Surrogate-model predictions for materials that may not exist (not first-principles results).

* Ag$_5$KB$_{10}$O$_{18}$ [No. 4]: ML-r²SCAN cohesive energy 5.86 eV atom⁻¹
* SrMg$_6$Ti$_2$Cu$_{13}$ [No. 5]: ML-r²SCAN interband ε$_2$ at 2 eV 16.5
* MgZnGeO$_4$ [No. 74]: ML-r2SCAN+SOC spin-splitting strength α in the conduction band 0.0000 eV Å
* LiNiPt$_2$ [No. 139]: ML-r²SCAN interband ε$_2$ at 3 eV 11.0